* cesium metatitanate (Cmcm, #63): ML-DFT-HSE06 electronic dielectric constant 3.25
* MgSb2S4 (C2/m): ML-r2SCAN and r2SCAN+rVV10 electronic dielectric constant 7.23
* NaLiTi2V4O14 (P21/m): ML-DFT-HSE06 electronic dielectric constant 4.19
* Te$_2$S$_4$ (C2/m, #12): ML-DFT-r2SCAN r2SCAN electronic dielectric constant 8.5
* PSe2 (P-421m): ML-DFT-r2SCAN r2SCAN electronic dielectric constant 6.93
* BiMo$_2$LaO$_9$ (C2/c, #15): ML-DFT-HSE06 electronic dielectric constant 4.04
* Y$_2$Cs$_3$I$_9$ (P$\bar{3}$m1, #164): ML-DFT-r2SCAN electronic dielectric constant 3.56
* VSrSeO$_4$ (C2/c, #15): ML-DFT-HSE06 electronic dielectric constant 3.37
* Mo$_5$Li$_{12}$O$_{17}$ (P$\bar{1}$, #2): ML-r2SCAN+U and HSE06 electronic dielectric constant 4.67
* Ca$_2$Sr$_3$PoO$_{10}$ (P2$_1$/c, #14): ML-DFT-r2SCAN electronic dielectric constant 3.95
* SrCa3Pb4O12 (P4/mmm): ML-r2SCANh electronic dielectric constant 4.80
* AlInRh2S6 (P21/m): ML-DFT-HSE06 electronic dielectric constant 8.2
* Al$_2$Mg$_2$SrN$_4$ (P4/m, #83): ML-DFT-r2SCAN r2SCAN electronic dielectric constant 4.82
* barium tellurate (Pnma, #62): ML-DFT-HSE06 electronic dielectric constant 2.99
* BaSrZn2Ga2P8 (Fddd): ML-DFT-r2SCAN electronic dielectric constant 10.3
* Ni(NH3)2C2O4 (C2/c): ML-DFT-HSE06 electronic dielectric constant 2.45
* Li$_4$O$_3$H$_3$Br (P2$_1$/m, #11): ML-DFT-r2SCAN electronic dielectric constant 2.29
* WTaCsN$_4$ (R$\bar{3}$m, #166): ML-DFT-r2SCAN r2SCAN electronic dielectric constant 5.34
* SnRb$_3$Cs$_2$P$_3$ (Pmmm, #47): ML-DFT-r2SCAN electronic dielectric constant 5.46
* Al$_5$La$_3$O$_{12}$ garnet: ML-r2SCANh electronic dielectric constant 3.47
* Na2Ti12S25 (P1): ML-DFT-HSE06 electronic dielectric constant 9.0
* WTi$_2$O$_7$ (P2$_1$, #4): ML-DFT-r2SCAN r2SCAN electronic dielectric constant 5.87
* Hf$_5$La$_2$O$_{13}$ (I$\bar{4}$m2, #119): ML-DFT-HSE06 electronic dielectric constant 4.14
* bobjonesite (VO(SO$_4$)·3H$_2$O): ML-HSE06, on the structure from r2SCAN+U electronic contribution to the relative permittivity at the HSE06 level 2.57